Output of a DFT surrogate for materials that may not exist:

With an ML model of the study of adsorption in HSE06+D4 (starting from r2SCAN+rVV10's structures), we obtain for the (110) surface of MgSc3In3Hg2Se9 (space group C2/c) an adsorption energy of O by HSE06+D4 of 0.71 eV.
With ML-r²SCAN, we obtain for the MnCo4(0001) surface (space group R-3m) an adsorption energy of O by r2SCAN of -0.56 eV.
Calculations on the (110) surface of Sb4Se3S3 (space group Pmc21) with an ML model of the study of adsorption in HSE06 (starting from r2SCAN's structures) yield an adsorption energy of H by HSE06 of 0.58 eV.
Calculations on the MnBaO3(10-10) surface (space group P6_3/mmc) with an ML model of the study of adsorption in HSE06 (starting from r2SCAN's structures) yield an adsorption energy of NH3 by HSE06 of -0.65 eV.
Calculations on the Mn3P(100) surface (space group Cmcm) with ML-RPBE yield an adsorption energy of C by RPBE of 1.76 eV.
Calculations on the AlMn2Ge2(011) surface (space group P2_1/m) with an ML model of the study of adsorption in HSE06 (starting from r2SCAN's structures) yield an adsorption energy of H by HSE06 of -0.36 eV.
Calculations on the GaHf4C2(170) surface (space group Cmcm) with an ML model of the study of adsorption in HSE06+D4 (starting from r2SCAN's structures) yield an adsorption energy of H by HSE06+D4 of -1.49 eV.
With ML-r²SCAN, we obtain for the OsN3(111) surface (space group Pm-3m) an adsorption energy of OH by r2SCAN of 0.02 eV.
With ML-RPBE, we obtain for the (010) surface of Hf7TiGe4C4 (space group Immm) an adsorption energy of CH3 by RPBE of 0.51 eV.
With an ML model of the study of adsorption in HSE06 (starting from r2SCAN's structures), we obtain for the SnCdAs2(101) surface (space group I-42d) an adsorption energy of H by HSE06 of -0.01 eV.
With ML-RPBE, we obtain for the (10-11) surface of Ti (space group P63/mmc) an adsorption energy of N by RPBE of -3.40 eV.
With an ML model of the study of adsorption in HSE06+D4 (starting from r2SCAN's structures), we obtain for the Tl3NaCs2B2Te8(110) surface (space group I-4) an adsorption energy of H by HSE06+D4 of 0.16 eV.
With ML-RPBE, we obtain for the (001) surface of BaY4Al5 (space group P4/mmm) an adsorption energy of C by RPBE of 2.45 eV.
With ML-RPBE, we obtain for the N3Pd20Si6(111) surface (space group F-43m) an adsorption energy of H by RPBE of -0.38 eV.
With ML-RPBE, we obtain for the (011) surface of Hf6CoZn5 (space group Immm) an adsorption energy of S by RPBE of -3.07 eV.
Calculations on the Hf4SiAg3Ge3Ir(311) surface (space group Cm) with ML-RPBE yield an adsorption energy of S by RPBE of -2.19 eV.
Calculations on the (021) surface of MgCu3 (space group Pmmn) with ML-r²SCAN yield an adsorption energy of O by r2SCAN of -0.53 eV.
With ML-RPBE, we obtain for the Hg3Pd2Y3(10-10) surface (space group P-62m) an adsorption energy of N by RPBE of -1.02 eV.
With ML-r²SCAN, we obtain for the SnRh2Tb2(001) surface (space group P-4m2) an adsorption energy of C by r2SCAN of 2.60 eV.
Calculations on the (100) surface of ZrGeO4 (space group I41/amd) with ML-RPBE yield an adsorption energy of CO by RPBE of -0.25 eV.
With an ML model of the study of adsorption in HSE06 (starting from r2SCAN's structures), we obtain for the Pd17Al2(11-20) surface (space group R-3m) an adsorption energy of H by HSE06 of -0.69 eV.
With an ML model of the study of adsorption in HSE06+D4 (starting from r2SCAN+rVV10's structures), we obtain for the PdB(110) surface (space group Pm-3m) an adsorption energy of CO by HSE06+D4 of -1.19 eV.
Calculations on the Ir3VZr4(10-11) surface (space group P-31m) with ML-RPBE yield an adsorption energy of H by RPBE of -0.79 eV.
With an ML model of the study of adsorption in HSE06 (starting from r2SCAN's structures), we obtain for the C7H10S2(100) surface (space group Fdd2) an adsorption energy of H by HSE06 of 0.68 eV.